Machine-learning estimates, not calculations

tetragonal Nb5Te4(110)/hexagonal AlN(11-20) interface by surrogate r2SCAN+rVV10 (remark: this method failed a lab check: work of separation) => work of separation 0.88 J/m²
shcherbinaite-structured V2O5(001)/Ti(0001) interface by surrogate r2SCAN+rVV10 (remark: this method failed a lab check: a work of adhesion's change between two substrates) => work of separation 4.78 J/m²
Aem2 Ta3S2(010) on Im-3m Ta(100) by surrogate r2SCAN+rVV10 => work of separation 2.21 J/m²
rock salt-structured VC(110)/Pb(111) interface by surrogate r2SCAN+rVV10 (remark: this method has passed no lab check, and failed one on pairs that react) => work of separation 1.96 J/m²
orthorhombic Pd3S(111)/orthorhombic ZrSi(001) interface by surrogate r2SCAN+rVV10 => work of separation 4.06 J/m²
Fd-3m LiGa(111) on R-3m PdCoO2(0001) by surrogate r2SCAN+rVV10 => work of separation 3.18 J/m²
face-centered cubic Rh(100)/tetragonal TaRu(101) interface by surrogate r2SCAN+rVV10 => work of separation 5.61 J/m²
rhenium diboride-structured ReB2(11−20)/Cu(001) interface by surrogate r2SCAN+rVV10 (remark: this method has passed no lab check, and failed one on pairs that react) => work of separation 3.95 J/m²
hexagonal YCu5(0001)/tetragonal Cu2HgSiTe4(110) interface by surrogate r2SCAN+rVV10 (remark: this method failed a lab check: work of separation) => work of separation 1.86 J/m²
tetragonal CrO2(100)/monoclinic LuNbO4(010) interface by surrogate r2SCAN+rVV10 (remark: this method failed a lab check: work of separation) => work of separation 1.01 J/m²
trigonal IrGe4(10-11)/hexagonal Hf(10-10) interface by surrogate r2SCAN+rVV10 => work of separation 3.54 J/m²
rhombohedral Bi(0001)/orthorhombic Bi2TeO6(010) interface by surrogate r2SCAN+rVV10 (remark: this method failed a lab check: work of separation) => work of separation 0.56 J/m²
rhombohedral trifluoride-structured AlF3(01−12)/Pb(001) interface by surrogate r2SCAN+rVV10 (remark: this method failed a lab check: a work of adhesion's change between two substrates) => work of separation 0.25 J/m²
hexagonal Mg(10-10)/fluorite-type RaF2(111) interface by surrogate r2SCAN+rVV10 (remark: this method failed a lab check: work of separation) => work of separation 0.61 J/m²
tetragonal SnO(001)/orthorhombic CaSnO3(001) interface by surrogate r2SCAN+rVV10 => work of separation 0.58 J/m²
antifluorite Na2Te(110)/rhombohedral Al2O3(01-12) interface by surrogate r2SCAN+rVV10 => work of separation 0.51 J/m²